{"formula": "Y3Mg2Zr2WN9", "sg": "P-1, no. 2", "xc": "ML-HSE06", "predicted Eg [eV]": 1.90}
{"formula": "Ca7TeI6Br6", "sg": "P2_1, no. 4", "xc": "ML-HSE06", "predicted Eg [eV]": 4.44}
{"formula": "TlCuFeCl6", "sg": "C2", "xc": "ML-HSE06", "predicted Eg [eV]": 2.02}
{"formula": "TiWSe2S2", "sg": "Cm, no. 8", "xc": "ML-HSE06", "predicted Eg [eV]": 0.31}
{"formula": "Ga2SbAs", "sg": "I-42d, no. 122", "xc": "ML-HSE06", "predicted Eg [eV]": 1.08}
{"formula": "Pt5AgIn6", "sg": "P2/m, no. 10", "xc": "ML-HSE06", "predicted Eg [eV]": 0.00}
{"formula": "SrGa2Si2As2", "sg": "P-3m1", "xc": "ML-HSE06", "predicted Eg [eV]": 0.55}
{"formula": "Rb2NpS4", "sg": "I4/mmm, no. 139", "xc": "ML-HSE06", "predicted Eg [eV]": 1.06}
{"formula": "BeZnSb2Se5", "sg": "P1, no. 1", "xc": "ML-HSE06", "predicted Eg [eV]": 1.62}
{"formula": "MgRu2Xe5F22", "sg": "Fdd2", "xc": "ML-HSE06", "predicted Eg [eV]": 3.49}
{"formula": "KVF4", "sg": "P-43m, no. 215", "xc": "ML-HSE06", "predicted Eg [eV]": 3.56}
{"formula": "ZrSnBr6", "sg": "C2/m, no. 12", "xc": "ML-HSE06", "predicted Eg [eV]": 2.50}
{"formula": "KAuPSeS2", "sg": "C2/m, no. 12", "xc": "ML-HSE06", "predicted Eg [eV]": 2.19}
{"formula": "NdGe2H3Se9O9", "sg": "P-1", "xc": "ML-HSE06", "remark": "4f levels left out", "predicted Eg [eV]": 2.69}
{"formula": "Mn3Sn2Ge2Te5", "sg": "P31m, no. 157", "xc": "ML-HSE06", "predicted Eg [eV]": 0.60}
{"formula": "K2AgPo", "sg": "Cmcm, no. 63", "xc": "ML-HSE06", "predicted Eg [eV]": 0.76}